crystal; space group; theory; remark; highest Γ-point phonon frequency [1/cm]
Mg2Ba2TeS3; C2, No. 5; ML-HSEsol; without LO-TO splitting; 371
Mg2SnS4; I-4; ML-r²SCANh; without LO-TO splitting; 373
La3YO6 (lanthanum yttrium oxide); Ia-3, No. 206; ML-HSE06; without LO-TO splitting; 540
PdPtSi (palladium platinum silicide); Pnma, No. 62; ML-r2SCAN; without LO-TO splitting; 404
Li4MgIn2SiTe4Se4; P-42m, No. 111; ML-r2SCAN; without LO-TO splitting; 429
Zn2SiF8; C2/m, No. 12; ML-r2SCAN; without LO-TO splitting; 762
Ba3PtS2 (barium platinum sulfide); R3m, No. 160; ML-r2SCAN; without LO-TO splitting; 211
BaAg2GeSe4; I222, No. 23; ML-r²SCANh; without LO-TO splitting; 279
Y7Co3As2WIO20; C2/c, No. 15; ML-r²SCAN+U; without LO-TO splitting; 800
LiMnF3 (lithium manganese fluoride); P2_1/c, No. 14; ML-r²SCAN+U; without LO-TO splitting; 514
Sr2YAg5Se6 (strontium yttrium silver selenide); C2/m, No. 12; ML-r2SCAN; without LO-TO splitting; 212
Tl2UO2Cl4; C2/m, No. 12; ML-r²SCAN+rVV10; without LO-TO splitting; 825
Sc3FeAlS7; P63; ML-r2SCAN; without LO-TO splitting; 466
Ba3Mn2ZrO9 (barium manganese zirconium oxide); P-3m1, No. 164; ML-r²SCAN+U; without LO-TO splitting; 746
Sb4O7; P-1, No. 2; ML-r2SCAN; without LO-TO splitting; 793
CuTlF6·4H2O; P21/c; ML-r²SCAN+rVV10; without LO-TO splitting; 3728